Estimated by a model fitted to DFT

{"formula": "K(110) deposited on YAlO3(001)", "xc": "ML-estimated r2SCAN+rVV10", "remark": "this method failed a lab check: a work of adhesion's change between two substrates", "ideal work of separation [J/m^2]": 0.57}
{"formula": "Pm-3m NbIr3(110) on R-3m Sb2Te3(0001)", "xc": "ML-estimated r2SCAN+rVV10", "remark": "this method failed a lab check: work of separation", "ideal work of separation [J/m^2]": 2.53}
{"formula": "Pnma Pt2Ge3(001) on P-3m1 La2O2S(0001)", "xc": "ML-estimated r2SCAN+rVV10", "remark": "this method failed a lab check: work of separation", "ideal work of separation [J/m^2]": 1.05}
{"formula": "Ccce AuSn4(010) on Immm RbO(011)", "xc": "ML-estimated r2SCAN+rVV10", "remark": "this method failed a lab check: work of separation", "ideal work of separation [J/m^2]": 0.38}
{"formula": "P63/mmc Lu(10-11) on P63/mmc Zr(10-11)", "xc": "ML-estimated r2SCAN+rVV10", "ideal work of separation [J/m^2]": 2.96}
{"formula": "P63/mmc ZrNi3(0001) on P63/mmc Mg(0001)", "xc": "ML-estimated r2SCAN+rVV10", "ideal work of separation [J/m^2]": 2.63}
{"formula": "P-3m1 HfTe2(0001) on Pm-3m Ti3InN(111)", "xc": "ML-estimated r2SCAN+rVV10", "ideal work of separation [J/m^2]": 1.13}
{"formula": "Fm-3m HfB12(100) on P-43m Cu3VS4(110)", "xc": "ML-estimated r2SCAN+rVV10", "remark": "this method failed a lab check: work of separation", "ideal work of separation [J/m^2]": 1.34}